However they are worded, all statements below give machine-learned estimates of the named method's results, not calculations or measurements. Some random noise has been added.

Evaluating the stepwise interstitial binding energy for the Zn3V complex in diamond cubic Si with platinum at an interstitial site attached (remark: all defects neutral) with surrogate HSE06 gives about 2.7 eV.
For one antimony atom in place of a host Ge atom at the buried interface of TaSi$_2$ (CrSi2 type)-covered Ge(111) (remark: an idealized interface), the segregation energy (final minus initial energy as the dopant leaves the semiconductor interior for the best interface site) at the surrogate r2SCAN level of theory is about -1.0 eV.
The surrogate r2SCAN+rVV10 number for the work of separation (relaxed, with the impurity staying on whichever surface gives the lower energy) of the Na(110)/TaN-ended TaN(0001) (ε-TaN type) interface with 2.1 fluorine atoms per square nanometre (remark: this method has passed no lab check, and failed one on pairs that react) is 1.9 J/m^2.
The surrogate r2SCAN value of the interface segregation energy for antimony substituting for Si at the plane of contact between a-Zr$_{0.9}$Y$_{0.1}$O$_{1.95}$ and Si(100) (remark: an idealized interface; a learned potential made the glass) is -0.44 eV.
If surrogate HSE06 is used for the Ti_{Ga}–P_{Ga} center in CuAu-type InGaAs2 (an ordered alloy), the resulting binding energy (positive if they attract) (between neutral defects) is about 0.8 eV.
Next is Ru_Ge-Ag_Si in zinc blende SiGe (chemically ordered alloy), where surrogate HSE06 puts the pair binding energy for neutral defects (positive means attraction) at 0.0 eV.
